These calculated values have been blurred a little, so none is exact.

With approximate r²SCAN+rVV10 with HSE06 band edges, the valence-band edge of HgCdTe$_{2}$ above that of Y$_{2}$SiO$_{5}$ for P-4m2 HgCdTe2(001) [zincblende (100)] on C2/c Y2SiO5(10-1) is 2.58 eV.
Result for an AlSb$_{0.5}$As$_{0.5}$/Ga$_{0.5625}$In$_{0.4375}$As heterostructure, strained to In$_{0.4375}$Ga$_{0.5625}$As (001), approximate HSE06 with spin–orbit coupling level, valence-band edge of AlAs$_{0.5}$Sb$_{0.5}$ above that of In$_{0.4375}$Ga$_{0.5625}$As: 0.06 eV.
The short answer is that the approximate r2SCAN upper limit of the migration energy for three-dimensional diffusion for Zr$_{\mathrm{i}}$ migration in bulk 2H-MoS$_{2}$ (neutral charge state) (remark: In r2SCAN a form with the displaced host atom further from the guest, or the host further rearranged, lies up to 0.3 eV below the lowest compact form) is 2.5 eV.
Evaluating the conduction-band edge of InOBr above that of In$_{2}$Se$_{3}$-tet for a bilayer with InOBr on top of In2Se3-tet with approximate r²SCAN+rVV10 with HSE06 band edges gives about -0.74 eV.
Approximate HSE06 E$_{CBM}$ - E(-1/-3) for a Ge–O defect pair (Ge$_{\mathrm{La}}$–O$_{\mathrm{i}}$) in hexagonal La$_{2}$O$_{3}$ (remark: the host may rearrange around Ge_La–O_i(-3)): 1.54 eV.
If you need the solute-vacancy binding energy (positive = attractive) for vacancy-mediated In diffusion on the Pt sublattice in Pt, approximate r2SCAN gives about 0.1 eV.
At the approximate HSE06 level, the 3D migration barrier for vacancy-mediated Zn diffusion on the Ga sublattice in GaP (4- charge state) (remark: The guest and the vacancy have formal charges of one sign, so they may repel, and be kept together only by the definition) is 2.3 eV.
Our approximate PBE0 estimate of the pairing energy (Ca$_{\mathrm{Hf}}$[-2] + In$_{\mathrm{Hf}}$[-1] -> (Ca$_{\mathrm{Hf}}$–In$_{\mathrm{Hf}}$)[-3], > 0 is attractive) for a Ca–In defect pair (Ca$_{\mathrm{Hf}}$–In$_{\mathrm{Hf}}$) in monoclinic HfO$_{2}$ is about -0.2 eV.
